ML-r2SCAN meta-GGA predicts that La3Cu12TcMo3O22 (space group P-3) has a me* along c of 7.6 m0.
ML-r2SCAN meta-GGA gives K3Nb5B2O17 (space group Pm) a me* along c of 0.62 m0.
ML-r2SCAN+rVV10 predicts that Ba3CaHf2O8 (space group P-1) has a me* along c of 0.73 m0.
ML-r2SCAN+rVV10 gives Na3Ca2Se4 (space group Pnma) a me* along c of 2.28 m0.